Surrogate-model predictions

NiSb2(010) (Pnnm) on a PtTe(0001) (R-3m) substrate was studied in ML-r2SCAN+rVV10, where its ideal work of separation equals 0.62 J/m2.
Within ML-r2SCAN+rVV10, PrMg2(110) (Fd-3m) on a TiN(100) (Fm-3m) substrate is found to have an ideal work of separation of 1.72 J/m2.
InS(010) (Pnnm) on a SnS(100) (Pnma) substrate was studied in ML-r2SCAN+rVV10, where its ideal work of separation equals 0.43 J/m2.
Pt(111) (Fm-3m) on a HoRh(110) (Pm-3m) substrate was studied in ML-r2SCAN+rVV10, where its ideal work of separation equals 4.13 J/m2.